Estimates, from a fitted model

Columns: ML-estimated band gap [electronvolts]; ML-estimated Young's modulus [GPa]; ML-estimated bulk modulus [GPa]; ML-estimated room-temperature thermal conductivity [W/(m K)]; ML-estimated highest zone-centre phonon frequency [cm⁻¹]
Sr2.75Ba0.25V2O8 = 3.69 93 74 1.89 914
Cd0.2Sr0.8BiClO2 = 3.32 56 44.9 1.05 580
Sr5Sn2S7 = 2.31 74 49.1 1.22 257
Li0.76Zn0.5Ge1.5Ga0.24N3 = 3.42 212 146 13.7 840
Na0.04K1.96Zn3S4 (P2/c, monoclinic) = 3.66 48.8 36.5 1.60 368
Bi2HfBaSe6 = 0.70 46.4 36.2 0.52 207
Zn0.93Hg0.07Te = 1.88 59 49.0 3.65 191
LiBa2(PO3)5 = 7.89 69 51 1.49 1256
Rb0.0742Cu0.2228Ag0.736In1.011Te1.956 = 0.94 38.9 34.3 0.82 188
ScTlMg2Se5 = 1.48 53 41.5 0.98 318
Tl0.85Rb0.15Br = 2.99 18.3 17.2 0.365 97.5
AgSbAs2Se6 = 1.28 33.9 29.8 0.63 268
Na3BaMnC3 = 1.21 42.8 34.7 2.87 1090
Cs2Mo2BaO8 = 4.40 37.3 30.7 1.23 915
MgK3Sb2As3S10 = 2.00 29.7 22.0 0.85 402
SrCa0.25Cu0.75O2 = 1.42 160 108 2.15 587
Cd0.79Mg0.21Te = 1.85 35.9 39.9 2.01 254
K3La0.98Ce0.02P2O8 = 7.58 75 59 1.78 1080
Tl6Si8Te4Se15 = 1.82 24.5 18.6 0.52 507
copper(II) iodide = 1.48 22.9 17.6 1.48 184
Cs2SnI4.93Br1.07 = 1.40 13.4 10.5 0.381 180
CrHo3NO9 (P63, hexagonal) = 2.51 137 136 1.57 1154
W0.56Mo0.44S2 = 2.02 99 55 78 461
Li2SiPbS4 = 2.65 55 46.3 1.32 543